# Neural-network predictions for real and hypothetical materials

- Ba5 Cs4 Fr6 H30 Mg5 in R-3m: ML-r2SCAN ε∞ (r2SCAN) 3.49